Neural-network predictions (not first-principles results)

Calculations on the (01-12) surface of Zr3Cd2B4 (R3m) with ML-DFT (r2SCAN) yield a surface energy of 1.9 J/m2.
Calculations on orthorhombic GeBe<sub>2</sub> (Cmmm) with ML-DFT (r2SCAN) yield an energy of formation of 0.3 eV/atom.